ML estimates

ML-r²SCAN gives intermetallic Rh2IrGa (P4/mmm) a R at λ = 650 nm of 67.7 %.
ML-r²SCAN gives magnesium aluminum cobalt germanide (Mg2Al2Co3Ge3) (Pm) an elastic stiffness C13 of 63 GPa.
ML-r²SCAN predicts that intermetallic Sr2PtAg3Sn4 (P-4m2) has an electronic DOS at the Fermi energy of 0.440 per eV per atom.
ML-r2SCAN with spin–orbit coupling gives La2AgMgO2S2 (P21/c) a conduction-band spin splitting Δ_c of 0.0 meV.
ML-r2SCAN shifted to the HSE06 gap predicts that rubidium barium niobium oxide (Rb2BaNb2O7) (I4/mmm) has an index of refraction at 589 nm for light polarized perpendicular to the c-axis of 2.08.
ML-r²SCAN predicts that copper yttrium bismuth oxide (Cu3YBi2O9) (P-3m1) has a cohesive energy (E_coh) of 4.34 eV per atom.
ML-r²SCAN predicts that a neutral vacancy on the rhodium sublattice in intermetallic PdRh2 (Fd-3m) has a M_tot(with vacancy) − M_tot(pristine) of 0.005 Bohr magnetons.
ML-r2SCAN shifted to the HSE06 gap predicts that barium protactinium oxide (BaPa2O6) (C2/m) has a static index of refraction (electronic only) of 1.96.
ML-r2SCAN+U gives bismuth titanate (Pc) a widest gap in the phonon density of states of 9 cm-1.
ML-r²SCAN gives Cu4Te2SbI (I-42m) an Im ε_inter at ħω = 0.5 eV of 28.3.
ML-r2SCAN+rVV10 gives intermetallic Mn2PdBi2 (P2/m) a maximum on-site magnetic moment of 4.1 Bohr magnetons.
ML-r²SCAN gives AuGeP (R3m) a density of states effective mass of holes of 1.68 m₀.